# Approximate values from a learned model for real and hypothetical materials

- sodium lead uranium fluoride Na2PbUF8 in No. 47: ML-r2SCAN+U spacing of the two lowest conduction bands in the spin channel of the CBM 0.06 eV
- CrGe6H18I7 in C2/m: ML-r2SCAN+U+rVV10 spacing of the two lowest conduction bands in the spin channel of the CBM 0.13 eV
- lanthanum bismuth chromium oxide LaBiCr2O6 in No. 3: ML-r2SCAN+U spacing of the two lowest conduction bands in the spin channel of the CBM 0.20 eV
- Rb2Na2CuNi2AgO4 in No. 139: ML-r²SCAN spacing of the two lowest conduction bands in the spin channel of the CBM 0.09 eV
- V3(SbO4)4 in No. 14: ML-r2SCAN+U spacing of the two lowest conduction bands in the spin channel of the CBM 0.00 eV
- thallium gadolinium tungsten oxide TlGdW2O8 in No. 164: ML-r²SCAN spacing of the two lowest conduction bands in the spin channel of the CBM 0.06 eV
- cesium chromium tungsten oxide CsCrWO6 in No. 149: ML-r²SCAN spacing of the two lowest conduction bands in the spin channel of the CBM 0.07 eV
- LiBa3US6 in R-3c: ML-r2SCAN+rVV10 spacing of the two lowest conduction bands in the spin channel of the CBM 0.00 eV
- C14H14Cl2CuP2O in No. 4: ML-r2SCAN+rVV10 spacing of the two lowest conduction bands in the spin channel of the CBM 0.01 eV
- Cu2As2O7 in No. 15: ML-r2SCAN+U spacing of the two lowest conduction bands in the spin channel of the CBM 0.01 eV
- Ba3Eu2Ta6BiO18 in No. 1: ML-r2SCAN+U spacing of the two lowest conduction bands in the spin channel of the CBM 0.11 eV
- Cs2Li2CuHg2I4Cl6 in Cm: ML-r2SCAN+rVV10 spacing of the two lowest conduction bands in the spin channel of the CBM 2.25 eV
- potassium cobalt molybdenum oxide K4CoMo4O15 in No. 2: ML-r2SCAN+U spacing of the two lowest conduction bands in the spin channel of the CBM 0.02 eV
- MgNiGe4O10 in No. 130: ML-r2SCAN+U spacing of the two lowest conduction bands in the spin channel of the CBM 0.73 eV
- potassium cobalt oxide K4CoO3 in No. 9: ML-r2SCAN+U spacing of the two lowest conduction bands in the spin channel of the CBM 0.61 eV
- Tl2VBrCl5 in P21: ML-r2SCAN+U+rVV10 spacing of the two lowest conduction bands in the spin channel of the CBM 0.02 eV
- YRa2LaCu2O7 in No. 25: ML-r²SCAN spacing of the two lowest conduction bands in the spin channel of the CBM 0.02 eV
- iron manganese bromide Fe3MnBr8 in No. 166: ML-r2SCAN+U+rVV10 spacing of the two lowest conduction bands in the spin channel of the CBM 0.04 eV
- actinium cadmium manganese oxide Ac2CdMnO6 in No. 12: ML-r2SCAN+U spacing of the two lowest conduction bands in the spin channel of the CBM 0.55 eV
- C26H20FeTi10O4S2 in No. 2: ML-r2SCAN+rVV10 spacing of the two lowest conduction bands in the spin channel of the CBM 0.04 eV
- calcium scandium molybdenum oxide Ca3ScMo2O9 in No. 8: ML-r2SCAN+U spacing of the two lowest conduction bands in the spin channel of the CBM 0.06 eV
- K2NaVOF5 in No. 107: ML-r2SCAN+U spacing of the two lowest conduction bands in the spin channel of the CBM 0.03 eV
- KTlFeCl4 in P-1: ML-r2SCAN+U+rVV10 spacing of the two lowest conduction bands in the spin channel of the CBM 0.02 eV
- Mg2GaVN4 in Pmn21: ML-r²SCAN spacing of the two lowest conduction bands in the spin channel of the CBM 0.00 eV
- iron gallium oxide Fe9Ga15O32 in No. 5: ML-r2SCAN+U spacing of the two lowest conduction bands in the spin channel of the CBM 0.27 eV
- potassium manganese neptunium telluride K2Mn2NpTe4 in No. 12: ML-r2SCAN+rVV10 spacing of the two lowest conduction bands in the spin channel of the CBM 0.05 eV
- barium chromium ruthenium oxide Ba3CrRu2O9 in No. 12: ML-r2SCAN+U spacing of the two lowest conduction bands in the spin channel of the CBM 0.01 eV
- Rb2Cd2NpTe4 in C2/m: ML-r2SCAN+rVV10 spacing of the two lowest conduction bands in the spin channel of the CBM 0.09 eV
- ZrVO2Br2 in No. 2: ML-r2SCAN+U+rVV10 spacing of the two lowest conduction bands in the spin channel of the CBM 0.06 eV
- barium neptunium sulfide Ba3Np2S7 in No. 139: ML-r²SCAN spacing of the two lowest conduction bands in the spin channel of the CBM 0.01 eV
- CrMn2(PO4)3 in C2/c: ML-r2SCAN+U spacing of the two lowest conduction bands in the spin channel of the CBM 0.13 eV
- Cu3Mg3(AsO4)4 in P21/c: ML-r²SCAN spacing of the two lowest conduction bands in the spin channel of the CBM 0.01 eV